Properties predicted by machine learning for real and hypothetical materials (not first-principles results):

Calculations on a Rh(100) [Fm-3m]/BaWO4(101) [I41/a] stack, lattice match 3 with ML-r2SCAN+rVV10 with HSE06 band edges (remark: this method failed a lab check) yield an n-type Schottky barrier height of 2.32 eV. Calculations on a TaB(010) [Cmcm]/KYS2(10-11) [R-3m] stack with ML-r2SCAN+rVV10 with HSE06 band edges (remark: this method failed a lab check) yield an n-type Schottky barrier height of 0.46 eV. With ML-r2SCAN+rVV10 with HSE06 band edges, we obtain for a VB(010) [Cmcm]/SrBi2O4(100) [C2/m] stack (remark: this method failed a lab check) an n-type Schottky barrier height of 0.26 eV. Calculations on a PtSe2(0001) [P-3m1]/SiC(110) [F-43m] stack with ML-r2SCAN+rVV10 with HSE06 band edges (remark: this method failed a lab check) yield an n-type Schottky barrier height of 0.60 eV. Calculations on a Nb(100) [Im-3m]/MgV2O6(201) [C2/m] stack with ML-r2SCAN+rVV10 with HSE06 band edges (remark: this method failed a lab check) yield an n-type Schottky barrier height of 0.51 eV. Calculations on a Ca(100) [Fm-3m]/InS(100) [Pnnm] stack with ML-r2SCAN+rVV10 with HSE06 band edges (remark: this method failed a lab check) yield an n-type Schottky barrier height of 0.01 eV. With ML-r2SCAN+rVV10 with HSE06 band edges, we obtain for Fm-3m Cu(100) on Pnma SnS(100) (remark: this method failed a lab check) an n-type Schottky barrier height of 0.37 eV. With ML-r2SCAN+rVV10 with HSE06 band edges, we obtain for a MgCu2(110) [Fd-3m]/AlN(0001)A [P63mc] stack, lattice match 2 (remark: this method failed a lab check) an n-type Schottky barrier height of 2.86 eV. Calculations on a PtCoO2(11-20) [R-3m]/Bi2Te3(0001) [R-3m] stack with ML-r2SCAN+rVV10 with HSE06 band edges (remark: this method failed a lab check) yield an n-type Schottky barrier height of -0.64 eV. Calculations on a VH2(110) [Fm-3m]/HfO2(111) [Fm-3m] stack with ML-r2SCAN+rVV10 with HSE06 band edges (remark: this method failed a lab check) yield an n-type Schottky barrier height of 1.56 eV. Calculations on a NbN(100) [Fm-3m]/MgSiN2(010) [Pna21] stack with ML-r2SCAN+rVV10 with HSE06 band edges (remark: this method failed a lab check) yield an n-type Schottky barrier height of 2.78 eV. With ML-r2SCAN+rVV10 with HSE06 band edges, we obtain for C2/m CuAl(11-2) on Pnma LaAsTe(001) (remark: this method failed a lab check) an n-type Schottky barrier height of 0.01 eV.